Estimates, from a fitted model

Columns: ML-estimated bandgap [eV]; ML-estimated Debye temperature Θ_D [K]
Nb3Ca2LiO10 is 3.77, 480
N0.95As0.05B2 is 3.49, 1000
VLiRb2Se4 is 1.66, 150
Fe3As8O is 0.34, 420
BiAlSeI4 is 1.62, 120
Pb0.79Sn0.21Se is 0.05, 180
TiK2Se3O12 is 3.38, 320
TiAgS2 is 0.70, 270
MgY2Se3.8O0.2 is 2.65, 240
NCs4F is 1.37, 99
SnNaPS4 is 2.52, 220
Sc2SrSe4 is 1.81, 270
Li0.1Ni0.9O is 3.82, 600
SnK3F7 is 7.03, 270
YbLiTe2 is 1.41, 180
ZnHo2HgS5 (I4/mcm, No. 140) is 2.30, 240
CrBiSe3O9 is 2.73, 290
B4EuS7 is 2.71, 410
MgIn2S3.85O0.15 is 2.74, 280
Li3N0.96Sb0.04 (P6/mmm, No. 191) is 2.13, 650
VAlSe2O8 is 2.80, 410
Rb4Tl9As4Se12 is 1.53, 110
TlBiOS is 1.05, 160
H4PbTe2O6 is 3.59, 220